Estimated by a model fitted to DFT

Within ML-estimated HSE06, the Crᵢ-As_Mg associate in B1 MgO is found to have a complex binding energy (energy cost of separating the pair) for As_Mg (q = -1) + Crᵢ (q = 0) ⇌ (As_Mg-Crᵢ) (q = -1) of 1.95 eV. Within surrogate HSE06, the Fᵢ-Ga_As associate in zinc blende GaAs (F4̄3m) (remark: shallow levels aren't counted) is found to have an ε(0/+1) − Ev of 0.29 eV. Within surrogate HSE06, diffusion of Cd-site Si via Cd vacancies in CdTe (F4̄3m) (zinc-blende, net charge 0) is found to have a migration barrier of 2.06 eV. Al on In's site next to interstitial H in bixbyite In2O3 (Ia-3) was studied in surrogate HSE06, where its complex binding energy (energy cost of separating the pair) for neutral defects equals 0.23 eV. Diffusion of Be-site Nb via Be vacancies in BeO (P6₃mc) (wurtzite, singly positive) was studied in ML-predicted HSE06, where its migration barrier equals 2.57 eV. Al on Ga's site next to Re on Ga's site in wurtzite GaN (P63mc) was studied in estimated HSE06 (remark: shallow levels aren't counted), where its ε(+2/+3) − Ev equals 0.62 eV. Within estimated HSE06, the N_S-Ba_Mo associate in 2H-MoS₂ (remark: shallow levels aren't counted) is found to have an ε(-1/0) − Ev of 0.35 eV. Within ML-predicted HSE06, Zn on Si's site next to interstitial vanadium (V, which isn't a vacancy) in diamond cubic Si (Fd-3m) (remark: shallow levels aren't counted) is found to have an ε(0/+1) − Ev of 0.44 eV. The V_N-V_N associate in beta-Si₃N₄ was studied in ML-estimated HSE06, where its complex binding energy (energy cost of separating the pair) for V_N (q = 0) + V_N (q = 0) ⇌ (V_N-V_N) (q = 0) equals 1.67 eV. Within ML-estimated HSE06, Se interstitial migration in InP (F4̄3m) (zinc-blende, net charge 0) is found to have a migration barrier of 0.96 eV. The Ti_C-Sn_C associate in cubic diamond (C) was studied in surrogate HSE06 (remark: shallow levels aren't counted), where its ε(-1/0) − Ev equals 4.06 eV. The Kᵢ-Hf_Al associate in α-Al₂O₃ (R3̄c) was studied in ML-estimated HSE06 (remark: shallow levels aren't counted), where its ε(-1/0) − Ev equals 7.59 eV. Within ML-estimated r²SCAN, Fe interstitial migration in HfZrO₄ (Pc) (ordered ferroelectric, doubly positive) is found to have a migration barrier of 2.17 eV. The V_Ge-V_Ge associate in alpha-quartz GeO₂ (P3₁21) was studied in ML-HSE06, where its complex binding energy (energy cost of separating the pair) for EF at midgap equals 2.2 eV. Within estimated HSE06, the Zr_Sr-Ga_Ti associate in antiferrodistortive SrTiO₃ is found to have a complex binding energy (energy cost of separating the pair) for EF at midgap of 0.13 eV. The Zr_Sc-C_Sc associate in cubic Sc₂O₃ (Ia3̄) was studied in surrogate HSE06, where its complex binding energy (energy cost of separating the pair) for C_Sc (q = -1) + Zr_Sc (q = +1) ⇌ (C_Sc-Zr_Sc) (q = 0) equals 0.8 eV.